Estimated by a model fitted to DFT

Crystal; Case; Theory; Remark; Ε(+2/0) above the valence band maximum [eV]
rock-salt MgO; nearest-neighbor pair of phosphorus substituting for magnesium and sodium substituting for magnesium; estimated HSE06; shallow levels aren't counted; 3.3